Machine-learning estimates for possibly hypothetical materials (not first-principles results)

[ML-r²SCAN+rVV10] S5 Sb4 Se1 (space group #1): band gap pressure coefficient = -124 meV/GPa
[ML-r²SCAN+rVV10] BiLiTe2 (space group P-1): band gap pressure coefficient = -72 meV/GPa
[ML-r²SCAN+U] Ca2 Ga23 O41 Sn3 (space group #2): band gap pressure coefficient = 13 meV/GPa
[ML-r²SCAN+U] Mg3 Ni1 O4 (space group #8): band gap pressure coefficient = 10 meV/GPa
[ML-r²SCAN] Ba2Cu3Sb15Rh2F34 (space group P3121): band gap pressure coefficient = -9 meV/GPa
[ML-r²SCAN+rVV10] Br4 Mo1 O1 (space group #79): band gap pressure coefficient = -84 meV/GPa
[ML-r²SCAN] perovskite YRuO₃: band gap pressure coefficient = -5 meV/GPa
[ML-r²SCAN] Ag1 Al1 Ba2 S4 (space group #121): band gap pressure coefficient = -28 meV/GPa
[ML-r²SCAN+U] Mn11Pa4O21 (space group Ccc2): band gap pressure coefficient = -29 meV/GPa
[ML-r²SCAN+U] O5 Si1 W1 (space group #85): band gap pressure coefficient = 5 meV/GPa
[ML-r²SCAN] Lu1 O8 P2 Rb3 (space group #6): band gap pressure coefficient = 110 meV/GPa
[ML-r²SCAN+U] Sr3CoMn2O9 (space group P1): band gap pressure coefficient = -7 meV/GPa
[ML-r²SCAN+rVV10] Al1 As3 Zn3 (space group #119): band gap pressure coefficient = 49 meV/GPa
[ML-r²SCAN] Na2Te4O11 (space group P-1): band gap pressure coefficient = 43 meV/GPa
[ML-r²SCAN+rVV10] In4CaSe7 (space group Pc): band gap pressure coefficient = 11 meV/GPa
[ML-r²SCAN+U] Mg8 O16 V5 (space group #2): band gap pressure coefficient = -7 meV/GPa
[ML-r²SCAN+U] Ca3FeP12Pd3O38 (space group Pm): band gap pressure coefficient = -3 meV/GPa
[ML-r²SCAN+U+rVV10] F4 Mn1 Sn1 (space group #5): band gap pressure coefficient = -40 meV/GPa
[ML-r²SCAN+U] As2 Cs2 Mn1 O6 (space group #75): band gap pressure coefficient = -47 meV/GPa
[ML-r²SCAN] As1 Cs1 Cu1 Rb1 (space group #31): band gap pressure coefficient = 25 meV/GPa
[ML-r²SCAN+rVV10] I1 O12 Sb1 Zn6 (space group #148): band gap pressure coefficient = 30 meV/GPa
[ML-r²SCAN] Ba2ThBe2O6 (space group Pbam): band gap pressure coefficient = 6 meV/GPa
[ML-r²SCAN] Li1 O3 V1 (space group #62): band gap pressure coefficient = 3 meV/GPa